ML estimates for materials that may not exist (not calculations):

* a-SiO₂/(Dy,Yb)O_x/a-HfO₂ (Dy:Yb = 50:50 in the interlayer): ML-r²SCAN (remark: a learned potential made the glass; this method failed a lab check; the HfO2 is largely crystalline) threshold shift -0.339 V